Estimates for ideal, clean interfaces

Compound & Method & Remark & Work of separation [J/m^2] \\
\hline
Re (0001) on TaN (001) (rock salt structure) & ML-estimated r2SCAN+rVV10 & this method has passed no lab check, and failed one on pairs that react & 3.84 \\
cubic Li$_{2}$S (110)/tetragonal CaHCl (001) junction & ML-estimated r2SCAN+rVV10 & - & 0.42 \\
cubic YB$_{12}$ (110)/tetragonal Nb$_{5}$Te$_{4}$ (100) junction & ML-estimated r2SCAN+rVV10 & - & 1.16 \\
orthorhombic PdGe (111)/C15 MgCu$_{2}$ (100) junction & ML-estimated r2SCAN+rVV10 & - & 2.4 \\
cubic MgPd (110)/orthorhombic AgCuS (100) junction & ML-estimated r2SCAN+rVV10 & this method failed a lab check: work of separation & 1.53 \\
P42/mnm CrO2(100) on Im-3m W(110) & ML-estimated r2SCAN+rVV10 & - & 2.76 \\
β-W (100)/hexagonal Tb (10$\bar{1}$0) junction & ML-estimated r2SCAN+rVV10 & - & 3.94 \\
tetragonal Ti$_{3}$Ge (110)/monoclinic Ta$_{6}$S (100) junction & ML-estimated r2SCAN+rVV10 & - & 3.88 \\
hexagonal NdGa$_{2}$ (0001)/cubic Cu$_{3}$Au (100) junction & ML-estimated r2SCAN+rVV10 & - & 2.79 \\
orthorhombic IrSi (101)/orthorhombic SnS (100) junction & ML-estimated r2SCAN+rVV10 & this method failed a lab check: work of separation & 0.75 \\
I-42d CuBSe2(110) on I41/amd CaCrO4(101) & ML-estimated r2SCAN+rVV10 & - & 0.84 \\
I41/amd Sn(100) on P2/c MgWO4(010) & ML-estimated r2SCAN+rVV10 & this method failed a lab check: work of separation & 0.31 \\
hexagonal Ti$_{2}$InN (0001)/hexagonal Zr$_{5}$Al$_{3}$C (0001) junction & ML-estimated r2SCAN+rVV10 & - & 3.89 \\
orthorhombic LaInO$_{3}$ (100)/cubic TlBr (110) junction & ML-estimated r2SCAN+rVV10 & - & 0.84 \\
P63mc CdS(10-10) on I4/mcm TlInSe2(100) & ML-estimated r2SCAN+rVV10 & - & 0.34 \\
F-43m NbRuSb(110) on Fm-3m MgO(100) & ML-estimated r2SCAN+rVV10 & - & 0.8 \\